1. crystalline IrW on amorphous Al2O3: ML-DFT-r2SCAN (remark: a learned potential made the glass; this method failed a lab check) effective work function 4.83 eV
2. Hf3Y deposited on a-Al2O3: ML-DFT-r2SCAN (remark: a learned potential made the glass; this method failed a lab check) effective work function 3.48 eV
3. FeLu deposited on a-Al2O3: ML-DFT-r2SCAN (remark: a learned potential made the glass; this method failed a lab check) effective work function 3.40 eV
4. ScV on amorphous HfSiO4: ML-DFT-r2SCAN (remark: a learned potential made the glass; this method failed a lab check) effective work function 3.73 eV
5. crystalline IrNb deposited on a-HfO2, with 7 O/nm² at the interface: ML-DFT-r2SCAN (remark: a learned potential made the glass; this method failed a lab check) effective work function 4.64 eV
6. largely disordered Mo3Pt deposited on a-HfSiO4, with 2 O/nm² at the interface: ML-DFT-r2SCAN (remark: a learned potential made the glass; this method failed a lab check) effective work function 4.54 eV
7. crystalline Nb3Mo on amorphous HfO2 with 2 O/nm² between them: ML-DFT-r2SCAN (remark: a learned potential made the glass; this method failed a lab check) effective work function 3.87 eV
8. crystalline MoGaN2 deposited on a-Al2O3, with 4.5 O/nm² at the interface: ML-DFT-r2SCAN (remark: a learned potential made the glass; this method failed a lab check) effective work function 5.31 eV
9. Zr3V deposited on a-HfSiO4: ML-DFT-r2SCAN (remark: a learned potential made the glass; this method failed a lab check) effective work function 3.93 eV
10. Nb3Ca deposited on a-HfSiO4: ML-DFT-r2SCAN (remark: a learned potential made the glass; this method failed a lab check) effective work function 3.66 eV
11. largely disordered Pt3Y deposited on a-SiO2: ML-DFT-r2SCAN (remark: a learned potential made the glass; this method failed a lab check) effective work function 4.17 eV
12. Pt3La deposited on a-ZrO2: ML-DFT-r2SCAN (remark: a learned potential made the glass; this method failed a lab check) effective work function 4.20 eV
13. PtRu deposited on a-ZrO2, with 2 O/nm² at the interface: ML-DFT-r2SCAN (remark: a learned potential made the glass; this method failed a lab check) effective work function 5.04 eV
14. IrRu deposited on a-ZrO2, with 4.5 O/nm² at the interface: ML-DFT-r2SCAN (remark: a learned potential made the glass; this method failed a lab check) effective work function 5.17 eV
15. TlV deposited on a-SiO2: ML-DFT-r2SCAN (remark: a learned potential made the glass; this method failed a lab check) effective work function 3.87 eV
16. Mo3Ca deposited on a-SiO2: ML-DFT-r2SCAN (remark: a learned potential made the glass; this method failed a lab check) effective work function 3.08 eV
17. FeNi deposited on a-ZrO2, with 2 O/nm² at the interface: ML-DFT-r2SCAN (remark: a learned potential made the glass; this method failed a lab check) effective work function 4.51 eV
18. AlCu deposited on a-ZrO2, with 2 O/nm² at the interface: ML-DFT-r2SCAN (remark: a learned potential made the glass; this method failed a lab check) effective work function 3.72 eV
19. Ta3Al deposited on a-SiO2: ML-DFT-r2SCAN (remark: a learned potential made the glass; this method failed a lab check) effective work function 4.01 eV
20. Al3Re deposited on a-ZrO2, with 4.5 O/nm² at the interface: ML-DFT-r2SCAN (remark: a learned potential made the glass; this method failed a lab check) effective work function 3.66 eV
21. crystalline La deposited on a-Al2O3, with 2 O/nm² at the interface: ML-DFT-r2SCAN (remark: a learned potential made the glass; this method failed a lab check) effective work function 3.29 eV
22. crystalline Hf3RuN4 deposited on a-HfO2, with 7 O/nm² at the interface: ML-DFT-r2SCAN (remark: a learned potential made the glass; this method failed a lab check) effective work function 4.73 eV
23. Hf3Pt deposited on a-ZrO2: ML-DFT-r2SCAN (remark: a learned potential made the glass; this method failed a lab check) effective work function 3.67 eV
24. crystalline Tc deposited on a-Al2O3, with 7 O/nm² at the interface: ML-DFT-r2SCAN (remark: a learned potential made the glass; this method failed a lab check) effective work function 5.49 eV
25. crystalline Ag3Ti deposited on a-HfO2: ML-DFT-r2SCAN (remark: a learned potential made the glass; this method failed a lab check) effective work function 3.89 eV
26. Pt3V on amorphous Al2O3: ML-DFT-r2SCAN (remark: a learned potential made the glass; this method failed a lab check) effective work function 5.00 eV
27. Au3Zr deposited on a-ZrO2: ML-DFT-r2SCAN (remark: a learned potential made the glass; this method failed a lab check) effective work function 4.03 eV
28. TiY deposited on a-HfO2: ML-DFT-r2SCAN (remark: a learned potential made the glass; this method failed a lab check) effective work function 3.30 eV
29. Ti3Co deposited on a-SiO2: ML-DFT-r2SCAN (remark: a learned potential made the glass; this method failed a lab check) effective work function 3.68 eV
30. AuSi deposited on a-HfO2: ML-DFT-r2SCAN (remark: a learned potential made the glass; this method failed a lab check) effective work function 3.95 eV
31. Al3Ag deposited on a-HfO2, with 4.5 O/nm² at the interface: ML-DFT-r2SCAN (remark: a learned potential made the glass; this method failed a lab check) effective work function 3.51 eV
32. crystalline Nb3YC4 on amorphous HfO2: ML-DFT-r2SCAN (remark: a learned potential made the glass; this method failed a lab check) effective work function 3.93 eV